Predictions of a model fitted to DFT for known or invented materials (not simulated directly)

We ran ML-r2SCAN on the Ti host with Au solute at T = 800 K and found that its intergranular segregation free energy is -0.33 eV.
We ran ML-r2SCAN on the Ni host with Si solute at T = 400 K and found that its intergranular segregation free energy is -0.43 eV.
We ran ML-r2SCAN on the Rh host with Ti solute at T = 700 K and found that its intergranular segregation free energy is -0.16 eV.
When the Al host with Ir solute at T = 400 K is calculated with ML-r2SCAN, the intergranular segregation free energy is -0.63 eV.
We ran ML-r2SCAN on the Ta host with Bi solute at T = 600 K and found that its intergranular segregation free energy is -0.74 eV.
When the Au host with Mn solute at T = 700 K is calculated with ML-r2SCAN, the intergranular segregation free energy is -0.05 eV.
We ran ML-r2SCAN on P in Cu at 750 K and found that its intergranular segregation free energy is -0.84 eV.
When the Ni host with La solute at T = 600 K is calculated with ML-r2SCAN, the intergranular segregation free energy is -2.20 eV.